At the ML-DFT (r2SCAN) level, MgBO2F [Pbca] shows a F_vib(1000 K) of -122 meV/atom.